Ba3ZnO4 (P-43m, No. 215), missing O atom (VO)
functional: ML-r2SCAN with HSE06 band edges
remark: further charges may be stable
charge-state transition level (+1/0) referenced to the VBM: 2.79 eV

V2O3(SeO3)2 (P2_1/c, No. 14), Si-for-vanadium substitution (Si_V)
functional: ML-r2SCAN+rVV10 with HSE06 band edges
remark: further charges may be stable
charge-state transition level (+1/0) referenced to the VBM: 1.22 eV

MgTi2Se2(PSe4)2 (P21/c), interstitial Se
functional: ML-r2SCAN with HSE06 band edges
remark: further charges may be stable
charge-state transition level (+1/0) referenced to the VBM: 0.44 eV

SiS2 (Cmmm, No. 65), P-for-S substitution (PS)
functional: ML-r2SCAN with HSE06 band edges
remark: further charges may be stable
charge-state transition level (+1/0) referenced to the VBM: 0.78 eV

wurtz-stannite Ag2CdGeS4, P-for-Ge substitution (PGe)
functional: ML-r2SCAN with HSE06 band edges
remark: further charges may be stable
charge-state transition level (+1/0) referenced to the VBM: 1.68 eV

Li3VO4 (I-43m, No. 217), Ru-for-vanadium substitution (Ru_V)
functional: ML-DFT-HSE06
remark: further charges may be stable
charge-state transition level (+1/0) referenced to the VBM: 1.94 eV

SH2 (Pnma, No. 62), S self-interstitial (S_i)
functional: ML-DFT-HSE06
remark: further charges may be stable
charge-state transition level (+1/0) referenced to the VBM: 1.10 eV

ordered AgInTe0.5Se1.5 (C2, No. 5), Ge-for-In substitution (GeIn)
functional: ML-DD-RSH-CAM
remark: further charges may be stable
charge-state transition level (+1/0) referenced to the VBM: 1.18 eV